Q: What does ML-DFT (r2SCAN) give for orthorhombic Ce$_{2}$ZrN$_{3}$ [Immm]?
A: The magnetisation μ$_{0M}$ is 0.073 T.

Task: estimate the ML-r²SCAN+rVV10 result for rhombohedral La$_{7}$Sc$_{14}$Re$_{2}$TeCl$_{36}$ [R$\bar{3}$].
Answer: magnetisation μ$_{0M}$ 0.011 T

Task: estimate the ML-DFT (r2SCAN) result for tetragonal LaMnRuC$_{2}$ [I$\bar{4}$m2].
Answer: magnetisation μ$_{0M}$ 0.401 T

Task: estimate the ML-r²SCAN+rVV10 result for Ni2GaAlS5 [P-3m1].
Answer: magnetisation μ$_{0M}$ 0.002 T

Task: estimate the ML-DFT (r2SCAN) result for hexagonal Zr$_{13}$V$_{3}$Cu$_{9}$PN$_{3}$ [P$\bar{6}$].
Answer: magnetisation μ$_{0M}$ 0.014 T

Task: estimate the ML-r²SCAN+U result for monoclinic LaFeF$_{6}$ [C2/m].
Answer: magnetisation μ$_{0M}$ 0.000 T

Task: estimate the ML-r²SCAN+rVV10 result for monoclinic Fr$_{2}$NpPa$_{2}$Se$_{6}$ [C2/m].
Answer: magnetisation μ$_{0M}$ 0.212 T

Q: What does ML-r²SCAN+rVV10 give for MnMgZnP2 [Pnma]?
A: The magnetisation μ$_{0M}$ is 0.000 T.

Task: estimate the ML-DFT (r2SCAN) result for trigonal Zn$_{8}$Ir$_{2}$Ru$_{3}$Pt [P3m1].
Answer: magnetisation μ$_{0M}$ 0.031 T

Q: What does ML-hybrid DFT (HSE06) give for cubic Rb$_{2}$NaMoCl$_{6}$ [Fm$\bar{3}$m]?
A: The magnetisation μ$_{0M}$ is 0.002 T.

Q: What does ML-DFT (r2SCAN) give for tetragonal BaAgCu$_{2}$F$_{8}$ [I$\bar{4}$]?
A: The magnetisation μ$_{0M}$ is 0.082 T.

Task: estimate the ML-DFT (r2SCAN) result for rhombohedral Hf$_{8}$Cr$_{8}$SiC$_{7}$ [R32].
Answer: magnetisation μ$_{0M}$ 0.002 T

Q: What does ML-r²SCAN+U give for monoclinic In$_{3}$CuF$_{7}$ [Cm]?
A: The magnetisation μ$_{0M}$ is 0.033 T.

Q: What does ML-DFT (r2SCAN) give for orthorhombic CaMnRh [Cmme]?
A: The magnetisation μ$_{0M}$ is 0.003 T.

Q: What does ML-DFT (r2SCAN) give for cubic TiFeIrGa [F$\bar{4}$3m]?
A: The magnetisation μ$_{0M}$ is 0.002 T.

Task: estimate the ML-DFT (r2SCAN) result for tetragonal EuRh$_{2}$C$_{2}$ [I4/mmm].
Answer: magnetisation μ$_{0M}$ 1.103 T

Q: What does ML-DFT (r2SCAN) give for cubic LaMo$_{2}$ [Fd$\bar{3}$m]?
A: The magnetisation μ$_{0M}$ is 0.044 T.

Q: What does ML-r²SCAN+U give for orthorhombic Ag(VO)$_{2}$(PO$_{4}$)$_{2}$ [Fdd2]?
A: The magnetisation μ$_{0M}$ is 0.070 T.

Q: What does ML-DFT (r2SCAN) give for tetragonal In$_{3}$CuHg$_{3}$H$_{2}$Pt$_{2}$ [I4/mmm]?
A: The magnetisation μ$_{0M}$ is 0.017 T.

Task: estimate the ML-DFT (r2SCAN) result for triclinic NaGdB$_{2}$O$_{5}$ [P$\bar{1}$].
Answer: magnetisation μ$_{0M}$ 0.008 T

Task: estimate the ML-DFT (r2SCAN) result for Mn2YBC [Cm, monoclinic].
Answer: magnetisation μ$_{0M}$ 0.005 T

Q: What does ML-DFT (r2SCAN) give for Mg2Sc10In10Mo [Pmmn]?
A: The magnetisation μ$_{0M}$ is 0.014 T.

Task: estimate the ML-DFT (r2SCAN) result for AlAg23RuSb7O32 [C2].
Answer: magnetisation μ$_{0M}$ 0.017 T

Task: estimate the ML-r²SCAN+U result for triclinic Sr$_{7}$Ni$_{16}$MnO$_{24}$ [P1].
Answer: magnetisation μ$_{0M}$ 0.072 T

Task: estimate the ML-DFT (r2SCAN) result for tetragonal Zr$_{2}$MnRu$_{5}$B$_{2}$ [P4/mbm].
Answer: magnetisation μ$_{0M}$ 0.020 T

Task: estimate the ML-DFT (r2SCAN) result for Ac3Ni13Zr2 [P6/mmm].
Answer: magnetisation μ$_{0M}$ 0.032 T

Task: estimate the ML-r²SCAN+rVV10 result for orthorhombic SrEu$_{2}$Mg [Cmcm].
Answer: magnetisation μ$_{0M}$ 0.016 T

Q: What does ML-DFT (r2SCAN) give for CePu2S6 [P-3m1]?
A: The magnetisation μ$_{0M}$ is 0.451 T.

Task: estimate the ML-DFT (r2SCAN) result for cubic Fe$_{7}$Al [Fm$\bar{3}$m].
Answer: magnetisation μ$_{0M}$ 2.185 T

Task: estimate the ML-r²SCAN+U result for trigonal K$_{2}$SrMnV$_{2}$O$_{8}$ [P$\bar{3}$m1].
Answer: magnetisation μ$_{0M}$ 0.245 T

Task: estimate the ML-r²SCAN+rVV10 result for triclinic Ge$_{30}$Cl$_{18}$CuN$_{2}$O$_{8}$Re$_{2}$S$_{10}$ [P$\bar{1}$].
Answer: magnetisation μ$_{0M}$ 0.011 T

Q: What does ML-r²SCAN+U give for monoclinic CoTa$_{2}$(As$_{2}$O$_{7}$)$_{3}$ [P2$_{1}$/c]?
A: The magnetisation μ$_{0M}$ is 0.077 T.